Estimates, from a fitted model

For each compound: ML-estimated shear modulus [gigapascals]; ML-estimated melting point [kelvin]; ML-estimated thermal conductivity [W/(cm K)]; ML-estimated volume per atom [Å^3]
Ce5Ga5Pb | 32.7 1469 0.0160 25.8
K4NaRe2I13 | 5.8 751 0.00466 39.4
Y2SrAl2O7 | 109 2076 0.0396 11.27
Sr0.5Fe1.5GeO4 | 41.0 1596 0.0215 12.82
Ni5C2 (P4_12_12) | 71 1311 0.195 9.51
BeGa2O4 | 107 1906 0.132 9.24
Al0.8Co4.424Y1.896W0.88 | 55 1566 0.0459 15.47
MgSiS3 | 29.0 1196 0.0291 19.81
Ca2Y2Al6C8Se | 79 2001 0.0449 13.94
LaAg0.99Au0.01Al | 26.3 1225 0.100 23.6
I3Cu2 | 9.5 721 0.0118 31.1
MgH4C4N6 | 10.2 500 0.0327 12.00
Ce4Er2CuO12 | 68 2202 0.0329 13.37
Zr2Al0.75Bi0.25C | 91 2264 0.182 17.37
Lu6BeSi6O22 | 74 2138 0.0445 12.11
TaTiV | 40.0 1881 0.155 16.69